film of Sr$_3$Fe on amorphous Al$_2$O$_3$, interfacial oxygen 2 nm⁻² / ML-r2SCAN meta-GGA (remark: a learned potential made the glass) / work per unit area to separate the interface without relaxation 2.49 J/m^2
I41md TaP(001) on Ibam Ba2CdHo2(010) / ML-r²SCAN+rVV10 with HSE06 band edges (remark: this method failed a lab check; 4f levels left out) / φ$_{Bn}$ 0.30 eV
melt-quenched amorphous bismuth niobium oxide (Nb/(Bi+Nb) = 0.22) / ML-r²SCAN+rVV10 (remark: a learned potential made the glass) / Young's modulus E 49.0 GPa
Mg$_2$BaC$_3$N$_6$ [Pc] / ML-HSE06 hybrid DFT / estimated band gap 4.88 eV
melt-quenched amorphous AlMgSrON (22.5 at.% Al, 19.2 at.% Mg, 5.2 at.% Sr, 43 at.% O and 10.1 at.% N) / ML-r2SCAN meta-GGA (remark: a learned potential made the glass) / dielectric constant κ (static) 10.1
Pd$_2$SnZn$_{12}$Mg$_5$Hf$_2$ [P-1], (011) face / ML-RPBE / DFT-RPBE adsorption energy E$_{ads}$ of O -1.65 eV
MnSiO$_3$ [I4$_1$/a], V$_{O}$ migration, ion charge: 2, path: the easiest / ML-HSE06 on a learned potential's paths / activation barrier for hopping 0.74 eV
MnNa$_2$SiO$_4$ [Pc] / ML-r²SCAN+U (remark: without LO-TO splitting) / ω$_{max}$(Γ) 929 cm^-1